{"formula": "PdAuTeO6", "sg": "C2/c", "case": "(11-1) surface, from the bulk band edges", "xc": "ML-HSE06", "ionization potential (IP) [eV]": 7.7}
{"formula": "Sb2S3", "sg": "R-3m", "case": "(01-18) surface, from the bulk band edges", "xc": "ML-HSE06", "ionization potential (IP) [eV]": 5.1}
{"formula": "Ca₂LiAsO₆(010)", "sg": "P2₁/c", "case": "from the bulk band edges", "xc": "ML-r2SCAN+U", "ionization potential (IP) [eV]": 6.9}
{"formula": "GeSnO₃(1-10)", "sg": "P1", "case": "from the bulk band edges", "xc": "ML-HSE06", "ionization potential (IP) [eV]": 5.8}
{"formula": "Cs₃RbOs₂O₈(0001)", "sg": "P-3m1", "case": "from the bulk band edges", "xc": "ML-HSE06", "ionization potential (IP) [eV]": 4.0}
{"formula": "RaZnAsF(11-20)", "sg": "R3c", "case": "from the bulk band edges", "xc": "ML-r2SCAN", "ionization potential (IP) [eV]": 3.4}
{"formula": "NiF₂ (nickel fluoride)", "sg": "P2₁/c", "case": "(11-1) surface, from the bulk band edges", "xc": "ML-r2SCAN", "ionization potential (IP) [eV]": 7.9}
{"formula": "CaZnSe₂(01-18)", "sg": "R3m", "case": "from the bulk band edges", "xc": "ML-HSE06", "ionization potential (IP) [eV]": 5.4}
{"formula": "Rb3IO5", "sg": "Cmcm", "case": "(114) surface, from the bulk band edges", "xc": "ML-r2SCAN", "ionization potential (IP) [eV]": 4.5}
{"formula": "NbN2H", "sg": "P212121", "case": "(010) surface, from the bulk band edges", "xc": "ML-r2SCAN", "ionization potential (IP) [eV]": 5.5}
{"formula": "Rb₂WF₆(001)", "sg": "I4/mmm", "case": "from the bulk band edges", "xc": "ML-r2SCAN", "ionization potential (IP) [eV]": 3.9}
{"formula": "C₁₅H₁₄N₂OS₂(100)", "sg": "P-1", "case": "from the bulk band edges", "xc": "ML-r2SCAN+rVV10", "ionization potential (IP) [eV]": 5.2}